Estimates from a network trained on simulations for real and hypothetical materials

According to ML-r2SCAN+rVV10, P41212 Ti5Si4(001) on C2/m CoGe(110) (remark: this method failed a lab check) has an interfacial work of separation of 3.86 J m-2. According to ML-r2SCAN meta-GGA, rhombohedral Ca2Hf7O16 (R-3) has a high-frequency dielectric constant of 4.25. At the ML-r2SCAN+rVV10 level, triclinic Be3Cu6Ge3S8O4 (P-1) shows an effective mass of electrons of 0.34 m_e. At the ML-r2SCAN meta-GGA level, hexagonal Sc12Ti3In3Ge3C7 (P-6m2) shows a shear modulus G of 77 GPa. According to ML-r2SCAN+rVV10, Zr(0001) on Pd-ended PdCoO2(0001) (delafossite structure) (remark: this method failed a lab check) has an interfacial work of separation of 6.05 J m-2. According to ML-r2SCAN meta-GGA, the (0001) surface plane of hexagonal DyNi4B (P-6m2) has a surface energy γ of 2.12 J m-2. According to ML-r2SCAN meta-GGA, CoP (Pnma) (remark: without LO-TO splitting) has a maximum zone-center phonon frequency (no LO-TO splitting) of 446 cm⁻¹. At the ML-HSE06 hybrid DFT level, C5H6N2NiO6 (P-1) shows a predicted E_gap of 4.10 eV. According to ML-r2SCAN meta-GGA, rhombohedral Re6NiC2N (R3m) has a plasma frequency ωp of 3.59 eV. At the ML-r2SCAN meta-GGA level, SrNbVO6 (P-1) (remark: without LO-TO splitting) shows a maximum zone-center phonon frequency (no LO-TO splitting) of 885 cm⁻¹. According to ML-r2SCAN meta-GGA, rhombohedral K2Pt8Zn (R-3m) has a shear modulus G of 58 GPa. At the ML-HSE06+SOC level, the interface of In0.8125Ga0.1875As0.3125P0.6875 with AlAs on InP(110) (remark: this method failed a lab check) shows a band offset CBM(AlAs) − CBM(In0.8125Ga0.1875As0.3125P0.6875) of 0.56 eV. According to ML-r2SCAN+U, monoclinic Hg3VSe2F6 (C2/m) has a predicted E_gap of 1.45 eV. According to ML-r2SCAN+rVV10, P3121 BeF2 (10-11)/I4/mmm Bi2O2Se (101) (remark: this method failed a lab check) has an interfacial work of separation of 0.56 J m-2. According to ML-r2SCAN+rVV10, Rb2PdICl3 (Amm2) has an effective mass of a hole (m*h) of 2.73 m_e. According to ML-HSE06+SOC, the interface of GaSb with Cd0.9375Zn0.0625S on GaSb(110) (remark: this method failed a lab check) has a band offset VBM(GaSb) − VBM(Zn0.0625Cd0.9375S) of 1.84 eV. At the ML-HSE06 hybrid DFT level, substitutional Tm on the K site in KBH₄ (potassium tetrahydridoborate) (P4₂/nmc) (remark: further charges may be stable; 4f levels left out) shows a donor level (+1/0) above Ev of 6.21 eV. At the ML-r2SCAN+rVV10 with HSE06 band edges level, monolayer Bi2Te3 on 1T-TaS2 (remark: this method failed a lab check) shows an n-SBH of 0.06 eV. At the ML-r2SCAN meta-GGA level, an isolated Ba solute atom in cubic Ir (Fm-3m) shows an impurity solution energy relative to its pure element of 5.51 eV. According to ML-PBE0, monoclinic BaGeS2(CN2) (Cm) has an ε(0) of 7.7. At the ML-r2SCAN+rVV10 level, Pd2Si (0001) covered by CuAu (101) (remark: this method failed a lab check) shows an interfacial work of separation of 2.59 J m-2. At the ML-HSE06 hybrid DFT level, antisite N on the In sublattice (N_In) in hexagonal Ca6InN5 (P63/mcm) (remark: further charges may be stable) shows a donor level (+1/0) above Ev of 1.45 eV. At the ML-r2SCAN meta-GGA level, orthorhombic La2ScSbO7 (Imma) shows a high-frequency dielectric constant of 4.21. At the ML-HSE06 hybrid DFT level, amorphous Sb67Ta33 oxide (remark: a learned potential made the glass) shows a predicted band gap Eg including band-tail states of 3.82 eV. At the ML-r2SCAN+rVV10 with HSE06 band edges level, C2/c Nb2O5 (100) with a Fm-3m TiN (100) overlayer (remark: this method failed a lab check) shows an n-SBH of 0.26 eV. According to ML-r2SCAN+D3, amorphous Si50Se40Te10 (remark: a learned potential made the glass) has a ΔEf of -0.23 eV/atom. At the ML-r2SCAN+rVV10 with HSE06 band edges level, R-3 CaSnO3 (0001) with a P-6m2 LiPd (10-10) overlayer (remark: this method failed a lab check) shows an n-SBH of 0.43 eV. At the ML-r2SCAN meta-GGA level, orthorhombic Sc3In4Pt2Si2 (Immm) shows a plasma frequency ωp of 2.86 eV. At the ML-r2SCAN+rVV10 with HSE06 band edges level, R-3m B (10-11) with a Fm-3m HfN (100) overlayer, fit 2 (remark: this method failed a lab check) shows an n-SBH of 1.66 eV. At the ML-r2SCAN+rVV10 level, orthorhombic VCr2P3O16 (Pnn2) shows an effective mass of electrons of 9.8 m_e. According to ML-r2SCAN+rVV10, amorphous As0.21Se0.75S0.04 (remark: a learned potential made the glass) has a mass density of 4.23 g/cm3. According to ML-r2SCAN+rVV10, amorphous S21Ge30Se49 (remark: a learned potential made the glass) has an energy of formation of -0.20 eV/atom.